Properties predicted by machine learning for materials that may not exist (not calculations)

film of R$\bar{3}$m Ti$_5$Al$_2$C$_3$(0001) on Pnma SrCaSn(101), coincidence cell 2 by ML-r2SCAN+rVV10 (remark: this method failed a lab check) => work of separation 2.00 J/m²
film of Pnma lanthanum gallate (001) on I$\bar{4}$2d copper gallium sulfide (101) by ML-r2SCAN+rVV10 (remark: this method failed a lab check) => work of separation 1.05 J/m²
film of P$\bar{3}$m1 BaMg$_2$Bi$_2$(0001) on P$\bar{3}$m1 CaMg$_2$Sb$_2$(0001), coincidence cell 2 by ML-r2SCAN+rVV10 (remark: this method failed a lab check) => work of separation 0.97 J/m²
film of I4$_1$md niobium phosphide (101) on P$\bar{3}$m1 dititanium oxide (0001) by ML-r2SCAN+rVV10 (remark: this method failed a lab check) => work of separation 4.56 J/m²